crystal & space group & system & functional & remark & result \\
\hline
Mo₆HgSrS₈ & P1 & neutral sulfur vacancy defect (v_S), S-rich regime & ML-r2SCAN+rVV10 & - & formation energy 3.01 eV \\
AlTi deposited on amorphous HfO₂, with 4.5 O/nm² at the interface & - & - & ML-DFT-r2SCAN & a learned potential made the glass & unrelaxed interfacial separation energy per unit area 3.16 J m-2 \\
C₁₀H₁₆BrCuN₄Se₂ & C2/c & - & ML-r2SCAN+rVV10 & - & hole effective mass 11.2 m_e \\
FeNa₂H₂F₈ & C2/m & - & ML-DFT-r2SCAN & - & electronic part of the relative permittivity (ε_el) 2.30 \\
Cu₃Pd₂Y₂ & C2/m & (100) slab & ML-DFT-r2SCAN & - & work function Φ 3.34 eV \\
Si₁₂H₉FOS₂ & P2₁ & - & ML-DFT-HSE06 & - & estimated band-gap energy 2.62 eV \\
CuNaRb₂Cl₆ & Fm3̄m & - & ML-r2SCAN+rVV10 & - & estimated band-gap energy 0.63 eV \\
GaSb/AlAs0.1875Sb0.8125 on GaSb(001) & - & - & ML-HSE06 + SOC & this method failed a lab check & valence band lineup (GaSb measured from AlAs₀.₁₈₇₅Sb₀.₈₁₂₅) 0.54 eV \\
SiB₃(110) with an YB₁₂(110) overlayer & - & - & ML-r2SCAN+rVV10 with HSE06 band edges & this method failed a lab check & Schottky barrier to the conduction band 0.91 eV \\
amorphous SiO₂/HfO₂ with a mixed-oxide dipole layer (75% Mg, 25% In) & - & - & ML-DFT-r2SCAN & a learned potential made the glass; this method failed a lab check; the HfO2 is largely crystalline & threshold voltage shift ΔV_th -0.320 V \\
CoP₂ & P2₁/c & arsenic dopant on a phosphorus site (As_P), growth conditions giving the lowest defect formation energy & ML-r2SCAN with HSE06 band edges & further charges may be stable & defect formation energy with E_F halfway between the VBM and CBM 0.12 eV \\
In₂CuAsTe₂ & Imm2 & (010) slab & ML-r2SCAN+rVV10 & - & E_vac − E_VBM 4.71 eV \\
SrTi₄As₆O₂₄ & R3̄ & oxygen vacancy defect (v_O), growth conditions giving the lowest defect formation energy & ML-r2SCAN with HSE06 band edges & further charges may be stable & defect formation energy with E_F halfway between the VBM and CBM 0.92 eV \\
RuScCl₆ & C2 & - & ML-DFT-r2SCAN & - & hole effective mass 7.5 m_e \\
Zn₂NaKAs₂ & I4/m & - & ML-r2SCAN+rVV10 & - & E_form -0.54 eV/atom \\
CoH₁₀P₄O₁₆ & P2₁ & - & ML-r2SCAN+U & - & electron band mass 48 m_e \\
MoTe2 & P63/mmc & N on Te's site, in the growth that favours it most & ML-r2SCAN+rVV10 with HSE06 band edges & further charges may be stable & defect formation energy with E_F halfway between the VBM and CBM 1.46 eV \\
Bi₃AlYN₃O₁₅ & P3₂21 & - & ML-DFT-HSE06 & - & estimated band-gap energy 4.31 eV \\
Co₂Si & I4/mmm & (101) slab & ML-DFT-r2SCAN & - & surface energy per unit area 2.22 J m-2 \\
Bi₂BaS₄ & P6̄ & (202̄1) slab & ML-r2SCAN+rVV10 & - & surface energy per unit area 0.56 J m-2 \\
Nb₄Bi₆CaO₂₀ & P1̄ & bismuth-on-calcium antisite defect (Bi_Ca) & ML-r2SCAN with HSE06 band edges & further charges may be stable & transition level ε(0/+) measured from the VBM 3.36 eV \\
ScIn3Ru2 & Cmmm & - & ML-DFT-r2SCAN & - & incompressibility 124 GPa \\
Cs₂SnCl₆(110) deposited on trigonal GeO₂(101̄1), fit 4 & - & - & ML-r2SCAN+rVV10 & this method failed a lab check & W_sep 0.41 J m-2 \\
Bi₃Au₂Ba₅Si₂ & P3̄m1 & (0001) slab & an ML model of the study of adsorption in HSE06 (starting from r2SCAN's structures) & - & HSE06-calculated hydrogen adsorption energy ΔE_H -0.07 eV \\